These calculated values have been blurred a little, so none is exact.

For a defect pair of a substitutional Cl impurity at the S site and a substitutional Cl impurity at the S site in cubic SZn (remark: the host may rearrange around Cl_S–Cl_S(0)), the (2+/0) transition level below the conduction band at the approximate HSE06 hybrid DFT level of theory is about 1.13 eV.
In approximate HSE06 hybrid DFT, the (0/−) acceptor level below the conduction band associated with a defect pair of a substitutional B impurity at the Ga site and interstitial N in GaN is 0.94 eV.
With approximate HSE06 hybrid DFT, the (0/−) acceptor level below the conduction band for Se vacancy in 2H-WSe2 (P63/mmc) is -0.1 eV.
Going by approximate HSE06 hybrid DFT, the (3+/2+) triple donor level below the conduction band for a defect pair of a substitutional Mn impurity at the Ga site and the N vacancy in GaN should be 2.7 eV.
Result for a defect pair of a substitutional Mg impurity at the Al site and the La vacancy in rhombohedral perovskite AlLaO<sub>3</sub>, approximate HSE06 hybrid DFT level, (3−/4−) transition level below the conduction band: about 4.02 eV.
The predicted (−/2−) double acceptor level below the conduction band for a defect pair of a substitutional Ca impurity at the Al site and a substitutional N impurity at the O site in corundum (Al<sub>2</sub>O<sub>3</sub>), using approximate HSE06 hybrid DFT, is 3.72 eV.
Estimated donor ionization energy (+/0) for a defect pair of a substitutional Li impurity at the Ga site and a substitutional Ti impurity at the Ga site in beta-Ga<sub>2</sub>O<sub>3</sub> (approximate HSE06 hybrid DFT): 2.74 eV.
With exchange and correlation described by approximate HSE06 hybrid DFT, the (2+/+) double donor level below the conduction band for La on Hf's site next to Ta on Hf's site in HfO2 (Pca21) (remark: the host may rearrange around La_Hf–Ta_Hf(+2)) is 5.26 eV.
We report the approximate HSE06 hybrid DFT (0/−) acceptor level below the conduction band for a defect pair of a substitutional C impurity at the Al site and a substitutional C impurity at the O site in corundum (Al<sub>2</sub>O<sub>3</sub>) (remark: a level of C_Al–C_O may be missing) as about 4.36 eV.
For the donor ionization energy (+/0) for a defect pair of a substitutional Al impurity at the Si site and a substitutional B impurity at the Si site in sinoite (N<sub>2</sub>OSi<sub>2</sub>), the approximate HSE06 hybrid DFT value is about 6.5 eV.
Question: For a defect pair of a substitutional Ti impurity at the Hf site and a substitutional Y impurity at the Hf site in ordered Hf<sub>0.5</sub>Zr<sub>0.5</sub>O<sub>2</sub> (Pc, monoclinic, ordered arrangement of the alloy atoms) (remark: the host may rearrange around Ti_Hf–Y_Hf(+1)), what is the donor ionization energy (+/0) in approximate HSE06 hybrid DFT? Answer: about 5.36 eV.
According to approximate HSE06 hybrid DFT, the donor ionization energy (+/0) for a defect pair of a substitutional Al impurity at the Ti site and the O vacancy in rutile O<sub>2</sub>Ti (remark: sensitive to the host's soft mode) equals about -0.1 eV.
Note that the approximate HSE06 hybrid DFT (0/−) acceptor level below the conduction band for La on Zr's site next to La on Zr's site in ZrSiO4 (I41/amd) is 6.2 eV.
The approximate HSE06 hybrid DFT result for the donor ionization energy (+/0) of a defect pair of an In substitutional and Cu at an interstitial site in Si (remark: at or just beyond a band edge in HSE06) is 1.34 eV.
